ML-r²SCAN gives amorphous zirconia covered by BaMo (remark: a learned potential made the glass) a work of adhesion W_ad for rigid separation of 2.66 J/m2.
ML-r²SCAN gives amorphous zirconia covered by largely disordered CaZr (remark: a learned potential made the glass) a work of adhesion W_ad for rigid separation of 4.29 J/m2.
ML-r²SCAN gives PtV on amorphous Al2O3 with 2 O/nm² between them (remark: a learned potential made the glass) a work of adhesion W_ad for rigid separation of 2.30 J/m2.
ML-r²SCAN gives crystalline AlHf on amorphous Al2O3 with 4.5 O/nm² between them (remark: a learned potential made the glass) a work of adhesion W_ad for rigid separation of 2.50 J/m2.